At the ML-r2SCAN level, a (101)-oriented tetragonal CuMgSn surface (space group P4/nmm, tetragonal) shows a workfunction of 3.87 eV.